Al0.5625Ga0.4375Sb/In0.5Ga0.5As0.75Sb0.25 on InAs(110) / ML-HSE06+SOC (remark: this method failed a lab check) / valence-band offset (Al$_{0.5625}$Ga$_{0.4375}$Sb minus In$_{0.5}$Ga$_{0.5}$As$_{0.75}$Sb$_{0.25}$) 0.14 eV
interface of In$_{0.75}$Ga$_{0.25}$As$_{0.5625}$P$_{0.4375}$ with InAlAs (In content 50%), pseudomorphic on InP(110) / ML-HSE06+SOC (remark: this method failed a lab check) / valence-band offset (In$_{0.75}$Ga$_{0.25}$As$_{0.5625}$P$_{0.4375}$ minus In$_{0.5}$Al$_{0.5}$As) 0.10 eV
Co-W-Zr-Fe glass (34 at.% W, 16 at.% Zr and 9 at.% Fe, balance Co) / ML-r²SCAN (remark: a learned potential made the glass) / mass density ρ$_{m}$ 12.30 g/cm3
tetragonal CdZnSi$_{2}$As$_{4}$ in I$\bar{4}$2m, tetragonal, at 300 K / ML-r2SCAN+rVV10 / monoisotopic lattice thermal conductivity 12.0 W m-1 K-1
triclinic Mn$_{7}$SF$_{32}$ in P1, triclinic / ML-r2SCAN+rVV10 / electron band mass 13.9 m_0
Mg2MoO5 in C2/m / ML-HSE / electronic part of the relative permittivity (ε$_{el}$) 2.91
monoclinic C$_{10}$H$_{10}$Cl$_{2}$Se$_{2}$O$_{4}$ in P2$_{1}$/c, monoclinic / ML-r2SCAN+rVV10 / electron band mass 4.2 m_0
orthorhombic aluminum manganese boride AlMn$_{2}$B$_{6}$ in Immm, orthorhombic / ML-r²SCAN / formation energy -0.15 eV atom⁻¹
YZn11Ga in C2/m / ML-HSE / predicted band gap 0.00 eV
interface of HgZnSe (Hg content 56.25%) with AlAs, pseudomorphic on GaAs(001) / ML-HSE06+SOC (remark: this method failed a lab check) / conduction-band offset (AlAs minus Hg$_{0.5625}$Zn$_{0.4375}$Se) 1.18 eV
hexagonal Zr$_{2}$PON in P6$_{3}$mc, hexagonal, $\mathrm{C_{O}}$ center / ML-r2SCAN+rVV10 with HSE06 band edges (remark: further charges may be stable) / (+1/0) level relative to the valence band maximum 0.25 eV
tetragonal titanium manganese tungsten oxide TiMnWO$_{6}$ in P4$_{2}$nm, tetragonal / ML-r2SCAN+U / hole effective mass m$_{p}$* 4.5 m_0
V3(O2)F13 in P-1 / ML-r2SCAN+U / electron band mass 25.0 m_0
Sr2YNi3Sb4 in P-4m2 / ML-r2SCAN+rVV10 / formation energy -0.76 eV atom⁻¹
Hf4AlV3Fe3Cu in Amm2 / ML-HSE / predicted band gap 0.00 eV
tetragonal K$_{4}$Ti$_{6}$Te$_{9}$S$_{3}$ in P4$_{2}$/mmc, tetragonal / ML-r²SCAN / formation energy -1.17 eV atom⁻¹